| crystal | symmetry | case | method | remark | result |
|---|---|---|---|---|---|
| CdIrTh2 | #63 | - | ML-PBEsol+SOC | - | room-temperature resistivity 51 μΩ cm |
| Cl4FeO3 | Cc | - | ML-r2SCAN+U and HSE06 | - | static εr 8.1 |
| MgRu2Sr2 | #15 | - | ML-DFT (PBEsol) | - | bulk modulus B 54 GPa |
| Mg2Se3SCl4O12 | #147 | - | ML-PBE0 | - | high-frequency dielectric constant 2.67 |
| Mg2Sb2Te5(0001) | #164 | - | ML-r2SCAN+rVV10 | - | valence band maximum below the vacuum level 5.13 eV |
| Mo4Co2Zn3Ti3Sc4 | #65 | - | ML-r2SCAN meta-GGA | - | unscreened plasma frequency 2.67 eV |
| ZnMg3As2Se6 | #194 | - | ML-r2SCAN meta-GGA | - | ε_elec from r2SCAN 9.9 |
| a-ZrO2/Al3Ag interface | - | - | ML-r2SCAN meta-GGA | a learned potential made the glass | work of separation W_sep without relaxation 1.96 J m⁻² |
| Os(0001) deposited on C(0001) (graphite structure) | - | - | ML-r2SCAN+rVV10 | this method failed a lab check | interfacial cleavage energy 0.62 J m⁻² |
| melt-quenched amorphous Si0.47Mg0.38P0.15O1.69 | - | - | ML-r2SCAN meta-GGA | a learned potential made the glass | ε(0) 5.88 |
| Cs4BaAu6 | R-3c | at 300 K | ML-r2SCAN meta-GGA | - | lattice thermal conductivity κ_pure of isotopically pure material 0.273 W/m·K |
| HfTeO4 | #14 | calculated at 300 K | ML-r2SCAN+U+rVV10 | - | lattice thermal conductivity κ_pure of isotopically pure material 3.5 W/m·K |
| InRh5P(211) | #123 | - | an ML model of the study of adsorption in HSE06+D4 (starting from r2SCAN's structures) | - | E_ads(C) from HSE06+D4 1.39 eV |
| LaYO3/LaGaxIn1−xO3 (x = 0.75) heterojunction (substrate: LaInO3(001)) | - | - | an ML model of a dielectric-dependent hybrid+SOC | this method failed a lab check | CBM of LaGa0.75In0.25O3 relative to LaYO3 -1.78 eV |
| LiY2GaO | P4/mmm | - | ML-HSE06 hybrid DFT | - | estimated bandgap 0.00 eV |
| Bi6Zn5Ag | #65 | - | ML-r2SCAN meta-GGA | - | estimated bandgap 0.00 eV |
| Sc4C3At4 | P2/m | - | ML-r2SCAN+D4 | - | E_f -0.96 eV atom⁻¹ |
| TaSc2BiO8(100) | #65 | - | an ML model of the study of adsorption in HSE06+D4 (starting from r2SCAN's structures) | - | E_ads(H) from HSE06+D4 -2.46 eV |
| ErAu–BeTe(110) interface | - | - | ML-r2SCAN meta-GGA | - | interfacial energy γ -0.43 J m⁻² |
| CsGe8H | #10 | - | ML-r2SCAN meta-GGA | - | hole effective mass 0.311 m_0 |
| tantalum dioxide bromide (TaO2Br) | #85 | - | ML-r2SCAN meta-GGA | - | bulk modulus B 43.4 GPa |
| Ga4ZnN5(120) | #82 | - | ML-r2SCAN meta-GGA | - | surface energy 1.69 J m⁻² |
| Ta4V3Fe | Pmmm | (111) surface | ML-r2SCAN meta-GGA | - | surface energy 2.75 J m⁻² |
| Sn(100) deposited on YAlO3(001) (orthorhombic perovskite type) | - | - | ML-r2SCAN+rVV10 with HSE06 band edges | - | Ec − EF at the interface 3.44 eV |